Learned estimates of DFT results for materials that may not exist

Calculations on a NbGe₂ contact on In₂AsP (110) with ML-r²SCAN with HSE06 band edges (remark: this method failed a lab check) yield an electron Schottky barrier of -0.1 eV.